# Approximate values from a learned model for real and hypothetical materials (not calculations)

tetragonal Y2BiO2(101)/orthorhombic Ag2GeS3(100) Schottky contact / ML-r2SCAN+rVV10 with HSE06 band edges (remark: this method failed a lab check) / electron Schottky barrier 0.37 eV
cubic TaIr3(100)/rhombohedral Al2O3(11-23) Schottky contact / ML-r2SCAN+rVV10 with HSE06 band edges (remark: this method failed a lab check) / electron Schottky barrier 3.84 eV
hexagonal Re(0001)/hexagonal BaAgSb(0001) Schottky contact / ML-r2SCAN+rVV10 with HSE06 band edges (remark: this method failed a lab check) / electron Schottky barrier 0.84 eV
hexagonal La(0001)/monoclinic ZnV2O6(10-1) Schottky contact / ML-r2SCAN+rVV10 with HSE06 band edges (remark: this method failed a lab check) / electron Schottky barrier 0.44 eV